Machine-learning estimates, not calculations

{"compound": "wurtzite GaN", "space_group": "P63mc", "system": "Cr atom at an interstitial site beside a vacant Ga site", "method": "ML-estimated HSE06", "binding energy (positive if they attract) (between neutral defects) [eV]": 6.42}
{"compound": "diamond cubic Si", "space_group": "Fd-3m", "system": "Au on Si's site next to Pd on Si's site", "method": "ML-predicted HSE06", "reaction energy gain for Au_Si(0) + Pd_Si(+1) → Au_Si–Pd_Si(+1) [eV]": 1.48}
{"compound": "α-Al2O3", "system": "1NN complex of the C-on-O substitution with one Sc atom in place of a host Al atom", "method": "ML-predicted HSE06", "charge-conserving binding energy for C_O(+1) + Sc_Al(0) → C_O–Sc_Al(+1) [eV]": 0.42}
{"compound": "monoclinic HfO2", "system": "Sn substituting for Hf next to interstitial N", "method": "estimated HSE06", "neutral complex dissociation energy [eV]": 0.17}
{"compound": "4H-SiC", "space_group": "P63mc", "system": "Co_i defect in the first coordination shell of Ga on the Si sublattice", "method": "ML-HSE06", "binding energy evaluated at the conduction band's bottom [eV]": 0.16}
{"compound": "α-quartz SiO2", "space_group": "P3221", "system": "1NN complex of the Cd-on-Si substitution with a single Li interstitial", "method": "ML-estimated HSE06", "charge-conserving binding energy for Cd_Si(0) + Li_i(+1) → Cd_Si–Li_i(+1) [eV]": 0.75}